- SrCaBaSbP(010) surface (Cmc2₁, orthorhombic), from the bulk band edges: ML-r2SCAN+rVV10 E_vac − E_VBM 3.0 eV
- SnAtF(013) surface (Pnma, orthorhombic), from the bulk band edges: ML-r2SCAN+rVV10 E_vac − E_VBM 5.5 eV
- AgYS2 (P-3m1), (10-12) surface, from the bulk band edges: ML-r2SCAN meta-GGA E_vac − E_VBM 5.5 eV
- Bi₂ZnO₄(331̄) surface (Cc, monoclinic), from the bulk band edges: ML-HSE06 hybrid DFT E_vac − E_VBM 6.0 eV
- Ba2MnZrO6 (Fm-3m), (110) surface, from the bulk band edges: ML-HSE06 hybrid DFT E_vac − E_VBM 7.1 eV
- K₂PbPuS₄(001) surface (P2/m, monoclinic), from the bulk band edges: ML-r2SCAN+rVV10 E_vac − E_VBM 2.8 eV
- GaTaO4 (Pnc2), (010) surface, from the bulk band edges: ML-r2SCAN meta-GGA E_vac − E_VBM 8.3 eV
- CdCO3 (P321), (20-21) surface, from the bulk band edges: ML-HSE06 hybrid DFT E_vac − E_VBM 7.8 eV
- AgMnF₆(101) surface (P1̄, triclinic), from the bulk band edges: ML-HSE06 hybrid DFT E_vac − E_VBM 10.1 eV
- Dy₃TlInBi₃O₁₂(101̄) surface (C2, monoclinic), from the bulk band edges: ML-r2SCAN meta-GGA (remark: 4f levels left out) E_vac − E_VBM 5.5 eV
- Rb₂In₂Lu₂P₄O₁₆(OH)₂(120) surface (P1̄, triclinic), from the bulk band edges: ML-HSE06 hybrid DFT E_vac − E_VBM 8.2 eV
- Sr₃Sc₂O₆(101) surface (I4/mmm, tetragonal), from the bulk band edges: ML-r2SCAN meta-GGA E_vac − E_VBM 4.4 eV
- CsScF₄(112) surface (Pnma, orthorhombic), from the bulk band edges: ML-HSE06 hybrid DFT E_vac − E_VBM 10.1 eV
- MgZnMn₂O₆(21̄1̄3) surface (R3, rhombohedral), from the bulk band edges: ML-r2SCAN meta-GGA E_vac − E_VBM 7.3 eV
- Ba₂CrTaO₆(110) surface (Fm3̄m, cubic), from the bulk band edges: ML-HSE06 hybrid DFT E_vac − E_VBM 6.7 eV
- CsUTe₂(110) surface (P2₁/c, monoclinic), from the bulk band edges: ML-HSE06 hybrid DFT E_vac − E_VBM 3.5 eV
- Sr3TaP3O (Pnma), (011) surface, from the bulk band edges: ML-HSE06 hybrid DFT E_vac − E_VBM 4.1 eV
- Ca₅FeSi₆O₁₈(001) surface (P1̄, triclinic), from the bulk band edges: ML-r2SCAN+U E_vac − E_VBM 5.3 eV
- NiWO₄(100) surface (F4̄3m, cubic), from the bulk band edges: ML-r2SCAN meta-GGA E_vac − E_VBM 8.0 eV
- Th₃P₄(011̄2) surface (R3̄m, rhombohedral), from the bulk band edges: ML-HSE06 hybrid DFT E_vac − E_VBM 4.3 eV
- Ag3NbSe4 (Pmn21), (010) surface, from the bulk band edges: ML-HSE06 hybrid DFT E_vac − E_VBM 6.0 eV
- GaAl₄P₅(100) surface (Imm2, orthorhombic), from the bulk band edges: ML-HSE06 hybrid DFT E_vac − E_VBM 6.1 eV
- CeTi₂O₆(110) surface (C2/c, monoclinic), from the bulk band edges: ML-r2SCAN meta-GGA E_vac − E_VBM 7.4 eV
- BeCd₂S₃(321) surface (Ibam, orthorhombic), from the bulk band edges: ML-r2SCAN+rVV10 E_vac − E_VBM 6.3 eV